A fitted model's guesses for known or invented materials (not calculations)

MnBaF4 (Cmc2_1, no. 36) was studied in ML-r²SCAN+U, where its average electron effective mass equals 0.55 m_e.